Surrogate-model predictions

compound; method; remark; work of interfacial separation [J/m²]
film of trigonal Sc2C(0001) on benitoite-type BaTiSi3O9(0001); ML-predicted r2SCAN+rVV10; this method failed a lab check: work of separation; 2.42
film of rhombohedral RbNdO2(0001) on thortveitite-type In2Si2O7(010); ML-predicted r2SCAN+rVV10; -; 0.95